Estimates for ideal, clean interfaces

Formula  Functional  Remark  Work of separation [J/m²]
hexagonal Nb₂AlC(0001) with a tetragonal Sn(110) overlayer  estimated r²SCAN+rVV10  -  3.36
orthorhombic ZnGeN₂(010) with a hexagonal InN(101̄0) overlayer  estimated r²SCAN+rVV10  -  2.09
orthorhombic FeP₂(101) with a cubic Nb(110) overlayer  estimated r²SCAN+rVV10  this method failed a lab check: work of separation  4.94
tetragonal ZnSiAs₂(101) with a cubic Ge(110) overlayer  estimated r²SCAN+rVV10  -  1.37
monoclinic HfSe₃(001) with a trigonal PbSb₂O₆(101̄2) overlayer  estimated r²SCAN+rVV10  -  0.3
P-6m2 WC(10-10) on P63/mmc Tc(10-10)  estimated r²SCAN+rVV10  -  5.2
rhombohedral RbHoS₂(0001) with a cubic Pb(100) overlayer  estimated r²SCAN+rVV10  this method failed a lab check: work of separation  0.22
cubic CaS(100) with a hexagonal MnTe(101̄0) overlayer  estimated r²SCAN+rVV10  -  0.31